These calculated values have been blurred a little, so none is exact.

Applied to CF on SbI3, approximate r²SCAN+rVV10 with HSE06 band edges gives the electron barrier from the lower sheet into the upper as -0.06 eV.
For a HfS₃/MoSTe heterobilayer (remark: unreliable, as it has next to no gap), the electron barrier from the lower sheet into the upper expected from approximate r²SCAN+rVV10 with HSE06 band edges is about -0.81 eV.
For the electron barrier from the lower sheet into the upper of a BiOCl/PdS₂ heterobilayer, approximate r²SCAN+rVV10 with HSE06 band edges yields about -0.9 eV.
The approximate r²SCAN+rVV10 with HSE06 band edges number for the electron barrier from the lower sheet into the upper of BN on TiNBr is about 4.4 eV.
Estimated electron barrier from the lower sheet into the upper for a WSeS/HfSSe heterobilayer (approximate r²SCAN+rVV10 with HSE06 band edges): 0.6 eV.
The approximate r²SCAN+rVV10 with HSE06 band edges electron barrier from the lower sheet into the upper for GaSe on Bi2Te2S is about 1.6 eV.
